Estimates for ideal, clean interfaces

estimated r²SCAN+rVV10 run on P63/mmc Co(0001) on I4/mcm TlSe(211) (remark: this method failed a lab check: work of separation) finished: work of separation = 2.02 J/m²
estimated r²SCAN+rVV10 run on film of Sr (111) on WO2 (111) (remark: this method has passed no lab check, and failed one on pairs that react) finished: work of separation = 1.8 J/m²
estimated r²SCAN+rVV10 run on TiAl (101)/MgGeN2 (010) stack (remark: this method failed a lab check: work of separation) finished: work of separation = 2.69 J/m²
estimated r²SCAN+rVV10 run on Pd3Sn (110)/Lu2Ti2O7 (110) stack (remark: this method failed a lab check: work of separation) finished: work of separation = 1.02 J/m²
estimated r²SCAN+rVV10 run on Pa (110)/ScS (100) stack finished: work of separation = 1.88 J/m²
estimated r²SCAN+rVV10 run on Cu3Al (001)/BaCO3 (001) stack (remark: this method failed a lab check: work of separation) finished: work of separation = 0.51 J/m²
estimated r²SCAN+rVV10 run on CaAg (010)/Ni3B (010) stack finished: work of separation = 2.63 J/m²
estimated r²SCAN+rVV10 run on F-43m InP(110) on P-4m2 AlInAs2(100) [zincblende (110)] finished: work of separation = 1.82 J/m²